## a-ZrO2-Nb2O5-La2O3 (molar ratio 75:15:10)
ML-r2SCAN results
remark: a learned potential made the glass
static dielectric constant: 24.1

## a-Y2O3-Al2O3-HfO2 (19.8 mol% HfO2 and 10.8 mol% Al2O3, balance Y2O3)
ML-r2SCAN results
remark: a learned potential made the glass
static dielectric constant: 17.8

## a-Al0.57Si0.38Ba0.05O0.94N0.48
ML-r2SCAN results
remark: a learned potential made the glass
static dielectric constant: 8.5

## amorphous Mg61Pb20Te19 oxide
ML-r2SCAN results
remark: a learned potential made the glass
static dielectric constant: 14.0

## a-W42Se34Si24
ML-r2SCAN results
remark: a learned potential made the glass
static dielectric constant: 15.2

## amorphous MgO/SiO2-doped SnO2 (10 mol% MgO and 4 mol% SiO2)
ML-r2SCAN results
remark: a learned potential made the glass
static dielectric constant: 14.0

## a-ZnO-In2O3-Al2O3 (molar ratio 72.6:21.7:5.7)
ML-r2SCAN results
remark: a learned potential made the glass
static dielectric constant: 13.5

## a-Ta37S33K30
ML-r2SCAN results
remark: a learned potential made the glass
static dielectric constant: 14.0

## a-Te46Ag27Se27
ML-r2SCAN results
remark: a learned potential made the glass
static dielectric constant: 32.4

## a-SiO2-HfO2-Al2O3-ZrO2 (molar ratio 57.1:26.5:5.8:10.6)
ML-r2SCAN results
remark: a learned potential made the glass
static dielectric constant: 7.9

## amorphous Bi51Zr26N23 oxide
ML-r2SCAN results
remark: a learned potential made the glass
static dielectric constant: 23.2

## a-TiO2-B2O3-ZrO2 (molar ratio 55:17:28.1)
ML-r2SCAN results
remark: a learned potential made the glass
static dielectric constant: 18.7

## a-Hf0.7Sr0.3O1.05N0.43
ML-r2SCAN results
remark: a learned potential made the glass
static dielectric constant: 17.9

## amorphous Ta50Zr46Sr4 oxide
ML-r2SCAN results
remark: a learned potential made the glass
static dielectric constant: 20.7

## a-As44Se34Al11Sb11
ML-r2SCAN results
remark: a learned potential made the glass
static dielectric constant: 16.3

## a-SiO2-Al2O3-B2O3-P2O5 (molar ratio 74.2:13.8:9.4:2.5)
ML-r2SCAN results
remark: a learned potential made the glass
static dielectric constant: 4.23

## a-Si0.7B0.27H0.03 (mass density 2.071 g cm⁻³)
ML-r2SCAN results
remark: a learned potential made the glass
static dielectric constant: 17.5

## a-Hf0.97Zr0.03O2
ML-r2SCAN results
remark: a learned potential made the glass
static dielectric constant: 19.5

## amorphous Zn90Ge10 oxide
ML-r2SCAN results
remark: a learned potential made the glass
static dielectric constant: 11.9

## amorphous Ag54Te46 oxide
ML-r2SCAN results
remark: a learned potential made the glass
static dielectric constant: 19.4

## amorphous GeO2/ZnO/In2O3-doped Ga2O3 (11 mol% GeO2, 5.5 mol% ZnO and 4.6 mol% In2O3)
ML-r2SCAN results
remark: a learned potential made the glass
static dielectric constant: 11.3

## amorphous Si36Ce35B16Ti13 oxynitride with 50% N
ML-r2SCAN results
remark: a learned potential made the glass
static dielectric constant: 15.2

## a-Ga0.47Sn0.32In0.21O1.66
ML-r2SCAN results
remark: a learned potential made the glass
static dielectric constant: 13.7

## a-Ti0.68Al0.32O1.48N0.24
ML-r2SCAN results
remark: a learned potential made the glass
static dielectric constant: 23.3